ML estimates for known or invented materials (not calculations)

crystal, space group, system, theory, remark, result
K₆MnTe₄, No. 41, -, ML-r²SCAN+rVV10, -, bulk modulus 16.8 GPa
Cs6MgAl6Sn6, R-3, -, ML-r²SCAN, -, formation energy -0.21 eV/atom
CaAg₂Au₄, No. 139, -, ML-r²SCAN, -, bulk modulus 101 GPa
BaZr15O31, P1, -, ML-PBE0, -, static dielectric constant 21.5
Pt₅InGaO₈, No. 10, -, ML-r²SCAN, -, shear modulus 63 GPa
GaAs/In0.25Al0.75P on GaAs0.6P0.4(110), -, -, ML-HSE06+SOC, this method failed a lab check, electron barrier from the first layer into the second -0.21 eV
K₇Mg₃Ru₂Ta₂O₁₂F₉, No. 129, -, ML-r²SCAN+rVV10, -, formation energy -2.79 eV/atom
Li₂CdSiS₄, No. 31, Si vacancy (V_Si), ML-r²SCAN with HSE06 band edges, further charges may be stable, transition level above valence band (+1/0) 1.54 eV
film of AuZn(100) [Pm3̄m] on Tb₂O₂Te(102) [I4/mmm], -, -, ML-r²SCAN+rVV10 with HSE06 band edges, this method failed a lab check; 4f levels left out, electron barrier 0.64 eV
Dy₉Sc₆Tc₅O₄₀, No. 14, -, ML-r²SCAN, -, formation energy -3.01 eV/atom
ZrMoSi, No. 69, -, ML-r²SCAN, -, bulk modulus 187 GPa
HfTi₅N₄, No. 12, -, ML-r²SCAN, -, phonon-limited resistivity at 300 K 55 μΩ cm